Surrogate-model predictions for real and hypothetical materials (not calculations).

ML-r2SCAN predicts that Zr3Co2Si4 (C2/m, no. 12) has a resistivity ρ at 300 K of 47 μΩ·cm.
ML-r2SCAN predicts that CsAu2O2 (C2/m, no. 12) has an E_f of -0.63 eV/atom.